Estimates, from a fitted model

# ML-estimated band gap [electronvolts]; ML-estimated highest phonon frequency [cm⁻¹]; ML-estimated atomic volume [Å³]
As8Pb7S19: 1.77 370 23.8
TmAuSeO5: 3.02 884 14.26
CsH2SeNO3 [P21/c]: 4.76 2291 15.94
Ba5Cr3Co2O16: 1.18 872 14.32
RbTa4AlSe2O16: 3.97 1020 14.46
K2MgBr4: 6.13 247 31.9
FeAl0.2Ga2.8: 0.40 355 15.86
Mg0.2Hg0.8Cr2Se4: 0.78 305 22.0